Approximate values from a learned model for real and hypothetical materials (not simulated directly):

Compound & Symmetry & Case & Functional & Remark & Result \\
\hline
La$_2$SeF$_4$(0001) surface & R$\bar{3}$m, rhombohedral & from the bulk band edges & ML-DFT-HSE06 & - & IP 5.4 eV \\
MgZnTe$_2$ & Pmc2$_1$, orthorhombic & Te antisite on the Zn site (Te$_{Zn}$), optimal growth conditions for forming the defect & ML-r²SCAN+rVV10 with HSE06 band edges & further charges may be stable & formation energy (E$_F$ = E$_g$/2) 1.6 eV \\
ZnMnO$_3$ & R$\bar{3}$, rhombohedral & - & ML-DFT-HSE06 & - & predicted E$_g$ 3.3 eV \\
Ca$_{15}$In$_8$I$_6$Cl$_2$ & Pm, monoclinic & - & ML-r²SCAN+rVV10 & - & G 18 GPa \\
Ni(001)/KCl(001) interface & - & - & ML-r²SCAN+rVV10 with HSE06 band edges & - & Schottky barrier Φ$_n$ 2.3 eV \\
Al$_{13}$GaSi$_{12}$Sb$_{14}$ & P4/nmm, tetragonal & - & ML-DFT-HSE06 & - & predicted E$_g$ 0.3 eV \\
Li$_2$Sn$_2$Te$_3$ & P$\bar{3}$m1, trigonal & - & ML-DFT-r2SCAN & - & effective mass of holes 0.32 m_e \\
amorphous SiO2/HfO2 with an oxide layer of 75% B and 25% Mo & - & - & ML-DFT-r2SCAN & a learned potential made the glass; this method failed a lab check; the HfO2 is largely crystalline & threshold voltage shift -0.20 V \\
Tl$_2$Pb$_2$S$_3$ & R$\bar{3}$m, rhombohedral & - & ML-r²SCAN+rVV10 & - & effective mass of holes 0.24 m_e \\
Sr$_2$Pt$_4$Ga$_3$Bi & P$\bar{4}$m2, tetragonal & - & ML-DFT-r2SCAN & - & G 22 GPa \\
LaGeBr bilayer & - & - & ML-r²SCAN+rVV10 & this method failed a lab check & work of separation 0.25 J/m^2 \\
NiAl(110) on Ti-ended CaTiO3(010) (orthorhombic perovskite structure) & - & - & ML-r²SCAN+rVV10 with HSE06 band edges & - & Schottky barrier Φ$_n$ 0.3 eV \\
monolayer α-In$_2$Se$_3$ (tetrahedral In down) supported on Mg(0001) & - & - & ML-r²SCAN+rVV10 & - & work per unit area to rigidly separate the interface 1.0 J/m^2 \\
amorphous Bi-Sc-O (cation ratio Bi:Sc = 84:16) & - & - & ML-r²SCAN+rVV10 & a learned potential made the glass & energy of formation ΔE$_f$ -1.7 eV/atom \\
crystalline Zr$_3$Tl on amorphous HfO$_2$ & - & - & ML-DFT-r2SCAN & a learned potential made the glass & unrelaxed W$_{ad}$ 3.4 J/m^2 \\
Ti3Te & I-42m & (001) surface & ML-DFT-r2SCAN & - & electron work function 3.5 eV \\
I41/amd HfSiO4(110) on Fd-3m Ge(100), fit 2 & - & - & ML-r²SCAN+rVV10 with HSE06 band edges & - & barrier height for holes going from HfSiO$_4$ to Ge -5.0 eV \\
In$_{0.875}$Al$_{0.125}$As$_{0.6875}$P$_{0.3125}$/In$_{0.5}$Ga$_{0.5}$As heterostructure (substrate: InP(001)) & - & - & ML-HSE06 + SOC & this method failed a lab check & barrier height for electrons going from In$_{0.875}$Al$_{0.125}$As$_{0.6875}$P$_{0.3125}$ to In$_{0.5}$Ga$_{0.5}$As -0.1 eV \\
Au$_3$TaSe$_4$ & P$\bar{4}$3m, cubic & interstitial O atom (O$_{i}$) & an ML model of the study of a defect (r²SCAN+rVV10, against HSE06's band edges) & further charges may be stable & ΔH$_f$ of the defect at E$_F$ = E$_{VBM}$ + E$_g$/2 in its most favorable growth limit 2.2 eV \\
Au(111)/LaInO$_3$(010) interface & - & - & ML-r²SCAN+rVV10 with HSE06 band edges & - & Schottky barrier Φ$_n$ 2.6 eV \\
NaHgYbSe$_3$ & C2/c, monoclinic & - & ML-DFT-r2SCAN & - & compression modulus 34 GPa \\
Zr$_2$MoAg(112) surface & P4/mmm, tetragonal & - & ML-r²SCAN+rVV10 & - & electron work function 3.8 eV \\
MgSiTeO6 & C2/c & - & ML-DFT-HSE06 & - & predicted E$_g$ 5.2 eV \\
amorphous Ge–Se–S (22 at.% Ge, 73 at.% Se and 5 at.% S) & - & - & ML-DFT-r2SCAN & a learned potential made the glass & static dielectric constant ε$_0$ 8 \\